ML-r2SCAN+rVV10 predicts that the (100) surface of Ge2ThO6 [P21/c] has a surface energy per unit area of 1.03 J/m2.

ML-HSE06 predicts that the V_Sn defect in Sn₂CdO₃ [No. 62] (remark: further charges may be stable) has a (0/-1) defect level above the top of the valence band of 0.16 eV.

ML-HSE06 with spin–orbit coupling gives the interface of In₀.₃₁₂₅Al₀.₂₅Ga₀.₄₃₇₅As with Hg₀.₅₆₂₅Cd₀.₄₃₇₅S₀.₄₃₇₅Se₀.₅₆₂₅ grown on InP(001) (remark: this method failed a lab check) a valence band lineup (first layer measured from the second layer) of 0.41 eV.

ML-r2SCAN with HSE06 band edges predicts that the Sᵢ defect in In₃GdS₆ [No. 11] (remark: further charges may be stable) has a (+1/0) defect level above the top of the valence band of 0.77 eV.

ML-r²SCAN gives the Be₂Fe/Si (110) metal-semiconductor junction an interface energy per unit area of 1.69 J/m2.

ML-r2SCAN+rVV10 predicts that TaNaRbCs₄O₃ [No. 12] has a bulk modulus B0 of 10.0 GPa.

ML-r²SCAN gives CuBa [No. 194] a formation enthalpy of -0.04 eV/atom.

ML-r²SCAN predicts that a (211)-oriented PbBr₂ surface [No. 85] has a surface energy per unit area of 0.15 J/m2.

ML-HSE06 predicts that InSrMgSi₂N₅ [No. 122] has a predicted bandgap energy of 3.42 eV.

ML-r2SCAN+rVV10 with HSE06 band edges gives Tl (0001) in contact with ZrSiO₄ (101) (zircon structure) an Ec − EF at the interface of 2.65 eV.

ML-r2SCAN on a learned potential's paths predicts that In diffusing interstitially in In₁₆Ca₆P [No. 229] (path: the easiest) has a migration barrier of 0.24 eV.

ML-HSE06 gives Lu₃B₃N [No. 164] a predicted bandgap energy of 0.00 eV.

ML-HSE06 with spin–orbit coupling gives Mg0.0625Zn0.9375O/In0.125Al0.875N on GaN(0001) (remark: this method failed a lab check) a conduction band lineup (second layer measured from the first layer) of 0.94 eV.

ML-r²SCAN predicts that InMg₂Er [No. 225] has an electron-phonon resistivity at 300 K of 14.3 μΩ-cm.

ML-r2SCAN and r2SCAN+rVV10 gives C₁₃H₁₇BO₃ [No. 2] a high-frequency dielectric constant of 2.73.

ML-r²SCAN gives a solid solution of sulfur in rhodium at a temperature of 600 K a GB segregation free energy of -1.57 eV.

ML-r2SCAN+U predicts that NiCaSiS₄ [No. 62] (absolute temperature 300 K) has a lattice thermal conductivity κl in the absence of isotopic disorder of 3.3 W/mK.

ML-r2SCAN+rVV10 predicts that the VTe₂/WSi₂N₄ monolayer contact has a work of adhesion W_adh for rigid separation of 0.29 J/m2.

ML-r²SCAN gives Al₂NiO₄ [No. 227] a high-frequency dielectric constant ε∞ (r2SCAN) of 3.58.

ML-r²SCAN predicts that BiErSb₆Te₁₂ [No. 135] has a high-frequency dielectric constant ε∞ (r2SCAN) of 26.6.

ML-r2SCAN+rVV10 gives a (110)-oriented CuRh₂Sr₂ surface [No. 15] an E_vac − EF of 2.38 eV.

ML-r2SCAN+rVV10 predicts that Te₀.₈₄Ge₀.₁₁As₀.₀₅ glass (remark: a learned potential made the glass) has an energy of formation from the elements of 0.10 eV/atom.

ML-r2SCAN+rVV10 with HSE06 band edges gives CuAu(101) on LaInO3(010) (orthorhombic perovskite structure) an Ec − EF at the interface of 2.31 eV.

ML-r2SCAN+rVV10 with HSE06 band edges predicts that K (110) in contact with Li₃PO₄ (010) (lithiophosphate structure) has an Ec − EF at the interface of 2.44 eV.

ML-r2SCAN+rVV10 gives CuPd (110) in contact with TiC (001) (rock salt structure) (remark: this method failed a lab check) an interface separation energy of 2.81 J/m2.

ML-r²SCAN predicts that Hf₂PbBa₃O₉ [No. 164] has an effective hole mass of 1.93 m_0.

ML-HSE06 with spin–orbit coupling predicts that the interface of CdTe with CdSe₁₋ₓTeₓ (x = 0.875) grown on GaSb(001) (remark: this method failed a lab check) has a conduction band lineup (second layer measured from the first layer) of -0.15 eV.

ML-r2SCAN+rVV10 predicts that Im-3m Na(110) on P21/m Pt6Si5(001) (remark: this method failed a lab check) has a work of separation per unit area of 1.78 J/m2.

ML-HSE06 predicts that Ca3N8Te3 [P21/m] has a predicted bandgap energy of 2.29 eV.

ML-r2SCAN+rVV10 with HSE06 band edges gives Pm-3m ScAl3(111) on I-42d ZnSiAs2(110) (remark: this method failed a lab check) an Ec − EF at the interface of 0.88 eV.

ML-r2SCAN with HSE06 band edges gives the Yb/6H-SiC (000-1) metal-semiconductor junction (remark: this method failed a lab check) an Ec − EF at the interface of 2.00 eV.

ML-HSE06 gives Mg on Ag's site in Ag2HfTe3 [C2/m] (remark: further charges may be stable) a (+1/0) defect level above the top of the valence band of 0.93 eV.